CaSnTi2O7 in P-1 by ML-HSE → predicted VBM–CBM gap 4.48 eV
Na2GaAlS4 in I-42m by ML-DD-r2SCANH with spin-orbit coupling → predicted VBM–CBM gap 4.83 eV